C4H12BKO12Sr [P1] was studied in ML-r²SCAN+rVV10 and r²SCAN, where its maximum longitudinal piezoelectric coefficient e<sub>33</sub>* equals 0.30 C/m2.

Within ML-r²SCAN+rVV10 and r²SCAN, Ag<sub>2</sub>InAsS<sub>4</sub> [#1] is found to have a maximum longitudinal piezoelectric coefficient e<sub>33</sub>* of 0.80 C/m2.

Within ML-r2SCAN, Sr<sub>4</sub>SbPO [#160] is found to have a maximum longitudinal piezoelectric coefficient e<sub>33</sub>* of 0.59 C/m2.

ZrBe2Al2SiN6 [I-4] was studied in ML-r2SCAN, where its maximum longitudinal piezoelectric coefficient e<sub>33</sub>* equals 0.85 C/m2.

Ag<sub>2</sub>BAsS<sub>4</sub> [#31] was studied in ML-r2SCAN, where its maximum longitudinal piezoelectric coefficient e<sub>33</sub>* equals 0.40 C/m2.

CsNaMg2As2 [P4mm] was studied in ML-r²SCAN+rVV10 and r²SCAN, where its maximum longitudinal piezoelectric coefficient e<sub>33</sub>* equals 0.09 C/m2.

CaGa2F8 [I422] was studied in ML-r2SCAN, where its maximum longitudinal piezoelectric coefficient e<sub>33</sub>* equals 0.00 C/m2.

Within ML-r2SCAN, Ag<sub>2</sub>BiSbS<sub>4</sub> [#31] is found to have a maximum longitudinal piezoelectric coefficient e<sub>33</sub>* of 0.98 C/m2.

YSbO<sub>3</sub> [#160] was studied in ML-r2SCAN, where its maximum longitudinal piezoelectric coefficient e<sub>33</sub>* equals 0.83 C/m2.

AgLaSnTe<sub>4</sub> [#82] was studied in ML-r²SCAN+rVV10 and r²SCAN, where its maximum longitudinal piezoelectric coefficient e<sub>33</sub>* equals 0.29 C/m2.

Within ML-r²SCAN+U and HSE06, Mn<sub>3</sub>Ac<sub>7</sub>O<sub>13</sub>At [#219] is found to have a maximum longitudinal piezoelectric coefficient e<sub>33</sub>* of 0.26 C/m2.

Within ML-r²SCAN and HSE06, Y3MnAlSe7 [P63] is found to have a maximum longitudinal piezoelectric coefficient e<sub>33</sub>* of 1.06 C/m2.

Within ML-r²SCAN+U and HSE06, MgHfGa<sub>2</sub>O<sub>6</sub> [#146] is found to have a maximum longitudinal piezoelectric coefficient e<sub>33</sub>* of 0.85 C/m2.

BeV<sub>3</sub>C<sub>4</sub>O<sub>12</sub> [#146] was studied in ML-r2SCAN, where its maximum longitudinal piezoelectric coefficient e<sub>33</sub>* equals 0.23 C/m2.

Within ML-r²SCAN and PBEsol+U, KMnAs<sub>3</sub>S<sub>6</sub> [#107] is found to have a maximum longitudinal piezoelectric coefficient e<sub>33</sub>* of 0.33 C/m2.

Within ML-r2SCAN, CaCdOS [#186] is found to have a maximum longitudinal piezoelectric coefficient e<sub>33</sub>* of 0.89 C/m2.

BaAg2GeSe3S [P1] was studied in ML-r²SCAN+rVV10 and r²SCAN, where its maximum longitudinal piezoelectric coefficient e<sub>33</sub>* equals 0.22 C/m2.

Within ML-r2SCAN, half-Heusler HfRhBi is found to have a maximum longitudinal piezoelectric coefficient e<sub>33</sub>* of 0.44 C/m2.

Within ML-r²SCAN and HSE06, SrCaGeO3 [P63cm] is found to have a maximum longitudinal piezoelectric coefficient e<sub>33</sub>* of 0.59 C/m2.

Zn<sub>3</sub>Al<sub>2</sub>S<sub>6</sub> [#5] was studied in ML-r2SCAN, where its maximum longitudinal piezoelectric coefficient e<sub>33</sub>* equals 0.15 C/m2.

NbI<sub>2</sub>O<sub>6</sub> [#1] was studied in ML-r²SCAN+U and HSE06, where its maximum longitudinal piezoelectric coefficient e<sub>33</sub>* equals 2.73 C/m2.

Within ML-r2SCAN, K<sub>3</sub>NbO<sub>4</sub> [#121] is found to have a maximum longitudinal piezoelectric coefficient e<sub>33</sub>* of 0.52 C/m2.

Within ML-r2SCAN, ScGe<sub>2</sub>NbO<sub>8</sub> [#119] is found to have a maximum longitudinal piezoelectric coefficient e<sub>33</sub>* of 0.57 C/m2.

Within ML-r2SCAN, Nd<sub>3</sub>(TeO<sub>6</sub>)(BO<sub>3</sub>) [#173] is found to have a maximum longitudinal piezoelectric coefficient e<sub>33</sub>* of 0.28 C/m2.